Estimates, from a fitted model

# ML-estimated band gap E_g [eV]; ML-estimated room-temperature thermal conductivity [W/m·K]; ML-estimated formation enthalpy [eV/at.]; ML-estimated highest phonon frequency ω_max [cm⁻¹]
Cu₄(HfSe₅)₃: 1.02 1.4 -0.73 255
Dy₂Ti₁.₈₈Ir₀.₁₂O₇: 2.75 2.0 -3.57 787
Tl₅Se₀.₁₈Te₂.₈₂ (#140): 0.24 0.70 -0.27 136
Cs3La3Ga4Ge5O22: 4.83 2.1 -2.50 891
Mg0.4Zn0.6Te (F-43m): 2.68 3.9 -0.77 273
TeC₄Sb₀.₂N₃.₈: 3.02 2.8 0.57 2515
Sb₀.₂₅Bi₀.₇₅SeBr: 1.59 0.62 -0.50 211
NaAgCd₀.₁Zn₀.₉S₂: 2.43 0.75 -0.81 350
MgNa2GeSe4: 2.63 1.0 -1.03 321
AlTe₅: 0.52 4.1 -0.24 306
Li2CsP: 1.69 2.2 -0.63 427
CH5N2SnBr2.94Cl0.06: 2.58 1.1 -0.40 3085
ZnI₁.₉₆Br₀.₀₄O₆: 3.87 1.2 -0.66 858
Al₇As₄N₃: 1.66 11 -0.85 643
Rb₂ZnSe₂: 3.39 1.0 -1.23 217
Sr0.9Ca0.1Pd3O4: 0.20 6.1 -1.31 592
CuSnRuSe₄: 0.48 1.5 -0.43 261
K2TaFe3AgTe7: 0.50 0.8 -0.48 249
Ag₂Cd₀.₈₅Zn₀.₁₅SnS₄ (#7): 1.87 0.80 -0.45 353
Y₁.₃₅In₀.₆₅O₃: 4.30 7.6 -3.28 631
Na₂Ba(SnS₃)₂: 2.65 0.80 -1.14 387
RbHoCdTe₂.₇Se₀.₃: 1.76 0.67 -1.21 181
FeAs4: 0.16 5.6 -0.18 339
ZrP₀.₀₃N₀.₉₇I: 1.95 4.9 -1.57 672